Estimated by a model fitted to DFT

[surrogate HSE06] 4H-SiC, C on the Si site next to Ga in place of one C atom (remark: shallow levels aren't counted): +2/+1 ionization level above the VBM = 0.27 eV
[ML-estimated HSE06] monoclinic hafnium(IV) oxide (P2_1/c), vanadium in an interstitial position paired with N in an interstitial position (remark: shallow levels aren't counted): transition level above valence band (-2/-3) = 4.95 eV
[estimated HSE06] diamond cubic Si (Fd-3m), Pd_Si-Ni_i pair: pair binding energy (Pd_Si(0) + Ni_i(0) → Pd_Si–Ni_i(0)) = 0.5 eV